Rough figures, taken from calculations and perturbed at random

According to approximate HSE06 hybrid DFT, Al on Zn's site next to In on Zn's site in zinc-blende ZnSe (space group F-43m) has a binding energy of the complex (> 0 is attractive) for neutral pair from neutral constituents of -0.2 eV.

According to approximate HSE06 hybrid DFT, a S–O defect pair (S_Si–O_i) in diamond cubic elemental silicon (space group Fd-3m) has a binding energy of the complex (> 0 is attractive) for neutral pair from neutral constituents of 0.24 eV.

At the approximate HSE06 hybrid DFT level, a B–Si defect pair (B_Ga–Si_As) in zinc-blende gallium monoarsenide (remark: B_Ga–Si_As(-1) can rearrange into a lower defect) shows a binding energy of the complex (> 0 is attractive) for Fermi level in the middle of the gap of 0.33 eV.

At the approximate HSE06 hybrid DFT level, a C–P defect pair (C_Ga–P_N) in α-gallium mononitride (remark: C_Ga–P_N(+1) can rearrange into a lower defect; C_Ga–P_N can rearrange into a lower defect) shows a binding energy of the complex (> 0 is attractive) for neutral pair from neutral constituents of 1.29 eV.

According to approximate HSE06 hybrid DFT, interstitial H next to interstitial H in bixbyite In2O3 (space group Ia-3) has a binding energy of the complex (> 0 is attractive) for (H_i–H_i)^+2 from H_i^+1 + H_i^+1 of -0.42 eV.

According to approximate HSE06 hybrid DFT, a C–Si defect pair (C_B–Si_B) in c-boron nitride has a binding energy of the complex (> 0 is attractive) for Fermi level in the middle of the gap of -0.86 eV.

According to approximate HSE06 hybrid DFT, a Cu–vacancy defect pair (Cu_Zn–V_O) in wurtzite zinc monoxide (space group P63mc) has a binding energy of the complex (> 0 is attractive) for neutral pair from neutral constituents of -0.08 eV.

At the approximate HSE06 hybrid DFT level, a Ca–Ti defect pair (Ca_Zr–Ti_Zr) in monoclinic zirconium(IV) oxide (space group P21/c) (remark: the host may rearrange around Ca_Zr–Ti_Zr(+1); a lower state of Ca_Zr–Ti_Zr(+1) may be missing; the host may rearrange around Ca_Zr(0)) shows a binding energy of the complex (> 0 is attractive) for (Ca_Zr–Ti_Zr)^+1 from Ca_Zr^0 + Ti_Zr^+1 of 1.28 eV.

According to approximate HSE06 hybrid DFT, Hf on Ge's site next to a vacancy of Ge in alpha-quartz GeO2 (space group P3121) (remark: Hf_Ge–v_Ge(-4) may not be converged; v_Ge(-4) may not be converged; v_Ge can rearrange into a lower defect) has a binding energy of the complex (> 0 is attractive) for Fermi level at the conduction band minimum of 1.2 eV.

At the approximate HSE06 hybrid DFT level, a La–Ti defect pair (La_Al–Ti_Al) in corundum (aluminum(III) oxide) shows a binding energy of the complex (> 0 is attractive) for (La_Al–Ti_Al)^+1 from La_Al^0 + Ti_Al^+1 of 0.67 eV.

At the approximate HSE06 hybrid DFT level, Zn on In's site next to Zn on In's site in zinc-blende InP (space group F-43m) (remark: the host may rearrange around Zn_In–Zn_In(0)) shows a binding energy of the complex (> 0 is attractive) for neutral pair from neutral constituents of 0.09 eV.

According to approximate HSE06 hybrid DFT, a N–H defect pair (N_P–H_i) in zinc-blende gallium monophosphide has a binding energy of the complex (> 0 is attractive) for (N_P–H_i)^0 from N_P^0 + H_i^0 of 1.53 eV.

According to approximate HSE06 hybrid DFT, a P–H defect pair (P_S–H_i) in 2H-moly disulfide has a binding energy of the complex (> 0 is attractive) for neutral pair from neutral constituents of 2.47 eV.

At the approximate HSE06 hybrid DFT level, an Al–Sc defect pair (Al_Hf–Sc_Hf) in ordered Hf0.5Zr0.5O2 (space group Pc) (ordered mixed crystal) (remark: the host may rearrange around Al_Hf–Sc_Hf(0)) shows a binding energy of the complex (> 0 is attractive) for (Al_Hf–Sc_Hf)^0 from Al_Hf^0 + Sc_Hf^0 of 1.57 eV.

At the approximate HSE06 hybrid DFT level, a Ca–Ca defect pair (Ca_Al–Ca_Al) in w-aluminium nitride shows a binding energy of the complex (> 0 is attractive) for (Ca_Al–Ca_Al)^-2 from Ca_Al^-1 + Ca_Al^-1 of -0.44 eV.

At the approximate HSE06 hybrid DFT level, a Cl–N defect pair (Cl_O–N_O) in monoclinic gallium sesquioxide shows a binding energy of the complex (> 0 is attractive) for neutral pair from neutral constituents of 2.47 eV.